Calculated results with some random noise added

Formula  Space group  Case  Functional  Remark  Result
LiTaO3  R3c  P migration by the interstitial mechanism, rhombohedral, charge +3  approximate r2SCAN  -  rate-limiting migration barrier (within the (0 0 1) plane) 3.77 eV
GaP  F-43m  Y_Ga with a neighbouring V_Ga, q = -3, zinc-blende  approximate r2SCAN  -  migration barrier (in all three dimensions) 2.26 eV
Si3N4  P63/m  Mg in interstitial configuration in charge state +2, β-phase  approximate HSE06  -  migration barrier (along [0 0 1]) 0.2 eV
GaN  -  Pd on interstitial sites in charge state +2, wurtzite, unpaired electrons: 2  approximate HSE06  If the spin changes on the way, to 0 unpaired electrons, the barrier in r2SCAN could be as low as 0.41 eV; If the spin changes on the way, to 0 unpaired electrons, the barrier in HSE06 could be as low as 0.44 eV  energy barrier for diffusion (excluding formation) (within the (0 0 1) plane) 1.02 eV
Pt  Fm-3m  substitutional Re on the Pt sublattice diffusing with a Pt vacancy, fcc  approximate r2SCAN  -  diffusion barrier (in all three dimensions) 2.8 eV
MoS2  -  interstitial As atom, q = +1, bulk 2H, unpaired electrons: 2  approximate r2SCAN  r2SCAN's barrier changed by -0.21 eV from the smaller supercell to the larger, so it may not be converged in the cell's size; If the spin changes on the way, to 0 unpaired electrons, the barrier in r2SCAN could be as low as 0.26 eV; If the spin changes on the way, to 0 unpaired electrons, the barrier in HSE06 could be as low as 0.18 eV  kinetic barrier to long-range diffusion (within the (0 0 1) plane) 0.04 eV
La2 O3  P-3m1  vanadium diffusing interstitially, hexagonal, +2 charge state, unpaired electrons: 3  approximate DFT-r2SCAN  The lowest form's or the saddle's largest moves, in the smaller cell and then in HSE06, add up to over 0.8 Å, so HSE06's value is less sure  migration barrier (within the (0 0 1) plane) 1.88 eV
HfO2  -  Ru in interstitial configuration carrying total charge +1, polar orthorhombic, unpaired electrons: 1  approximate r2SCAN  -  diffusion barrier (along [0 0 1]) 2.66 eV
bulk 2H-WSe2  -  +1 state of As_i, unpaired electrons: 2  approximate r2SCAN  r2SCAN's barrier changed by -0.17 eV from the smaller supercell to the larger, so it may not be converged in the cell's size  migration enthalpy (within the (0 0 1) plane) 0.15 eV
ZnS  F-43m  Sn migration by the vacancy mechanism, zinc-blende, on Zn's site, paired with a vacancy of Zn, charge 0  approximate r2SCAN  -  kinetic barrier to long-range diffusion (in all three dimensions) 1.62 eV
HfSiO4  -  C on the O site paired with a O vacancy with charge -2, zircon-type  approximate r2SCAN  At the highest saddle the closed shell isn't the lowest electronic state  migration energy (along [0 1 0]) 3.58 eV
silicon  -  interstitially diffusing K, q = +1  approximate r2SCAN  -  migration enthalpy (in all three dimensions) 1.37 eV